Neural-network predictions (not first-principles results)

1. CsNaTe (P4/nmm), (001) surface: ML-r2SCAN+rVV10 valence band maximum below the vacuum level 3.0 eV
2. Sr4MgO2(O2)3 (Cc, no. 9), (010) face: ML-r2SCAN+U+rVV10 valence band maximum below the vacuum level 3.8 eV